These calculated values have been blurred a little, so none is exact

* wurtzite GaN, calcium on the gallium site next to lithium in place of one gallium atom: approximate HSE06 (remark: the host may rearrange around Ca_Ga–Li_Ga(+1); the host may rearrange around Ca_Ga–Li_Ga(0)) energy of the +1/0 transition above the valence band top -0.13 eV
* β-Ga2O3 in C2/m, Li occupying one Ga site and Zr on the Ga sublattice side by side: approximate HSE06 (0/-1) level measured from the valence band maximum 1.59 eV
* wurtzite ZnO in P63mc, vacant zinc site: approximate HSE06 ε(+1/0) referenced to the valence band edge 0.24 eV
* sinoite (Si2N2O), F on O's site next to a vacancy of Si: approximate HSE06 transition level above valence band (-1/-2) 3.13 eV
* diamond, Be on C's site next to Be on C's site: approximate HSE06 thermodynamic charge transition level (+1/0) from the valence band -0.29 eV
* bixbyite Y2O3, 1NN complex of one Ca atom in place of a host Y atom with Zr at a site normally held by Y: approximate HSE06 ε(0/-1) − E_V 5.42 eV
* crystalline InGaZnO4, with Ga and Zn ordered in rows, nearest-neighbour pair of a single Ga vacancy and Li on the Zn sublattice: approximate HSE06 (remark: Li_Zn–v_Ga(-3) can rearrange into a lower defect; Li_Zn–v_Ga(-4) can rearrange into a lower defect; Li_Zn–v_Ga(-4) may not be converged; Li_Zn–v_Ga can rearrange into a lower defect) ε(-3/-4) above the valence band maximum 2.53 eV
* polar orthorhombic HfO2, Zr on Hf's site next to Zr on Hf's site: approximate HSE06 E(0/-1) − E_VBM 5 eV
* zinc-blende InP, substitutional O on the P site paired with a vacancy left by a missing P atom at nearest-neighbour distance: approximate HSE06 (remark: the host may rearrange around O_P–v_P(+2); at or just beyond a band edge in HSE06) +4/+2 level, VBM-referenced 0.28 eV
* diamond cubic Si in Fd-3m, Ga_Si-Zn_Si complex: approximate HSE06 0/-1 ionization level above the VBM 0.85 eV
* 4H-SiC in P63mc, Be on Si's site next to vanadium (V, which isn't a vacancy) on Si's site: approximate DFT-HSE06 trap level Et − Ev (2-/-) 2.04 eV
* corundum (Al2O3), vacant Al site: approximate HSE06 (remark: v_Al can rearrange into a lower defect) transition level above valence band (0/-1) 1.79 eV
* β-Si3N4, O atom occupying a N site beside substitutional C on the N sublattice: approximate HSE06 ε(+2/+1) above the valence band maximum 0.1 eV
* cubic BAs in F-43m, Be_B substitutional defect next to As at a site normally held by B: approximate HSE06 E(0/-1) − E_VBM 1.5 eV
* quartz-type GeO2, substitutional N on the O sublattice paired with N replacing an O atom: approximate HSE06 +1/0 level, VBM-referenced 3.55 eV
* HfZrO4 in Pc, Sr substituting for Hf as a nearest neighbour of C at a site normally held by O, an ordered alloy: approximate HSE06 transition level above valence band (-2/-3) 3.71 eV